1. NaBiTe2 (I41/amd), (001) surface: ML-r²SCAN valence band maximum below the vacuum level 4.95 eV
2. BeBa3S4 (P-43m), at 300 kelvin: ML-r²SCAN κL (isotopically pure) 1.96 W/(m·K)
3. As0.17Te0.83 glass: ML-r2SCAN+D3 (remark: a learned potential made the glass) energy of formation (E_form) 0.12 eV per atom
4. Zr3Au contact on ZnO(10-10): ML-r²SCAN interfacial energy γ -3.83 J m-2
5. Be7O6S (P-31m), (0001)-oriented surface: ML-r²SCAN γ_surf 0.90 J m-2
6. SbIn (Fm-3m), (Sb_In + In_Sb) defect complex, charge: 0: ML-r2SCAN+rVV10 E_f (close antisite pair) 0.67 eV
7. Tl in Ru at 600 K: ML-r²SCAN Gibbs free energy of grain boundary segregation -0.96 eV
8. Pt3Sn(111)/1L ZrS2 junction: ML-r2SCAN+rVV10 unrelaxed work of separation W_sep 1.05 J m-2